Machine-learning estimates, not calculations

film of Fe(110) on RuB2(210) by ML-predicted r2SCAN+rVV10 (remark: this method has passed no lab check, and failed one on pairs that react) → work of interfacial separation per unit area 3.85 J/m2
orthorhombic BaCeO3(001) on top of cubic ScAuSn(110) by ML-predicted r2SCAN+rVV10 → interface separation energy 2 J/m2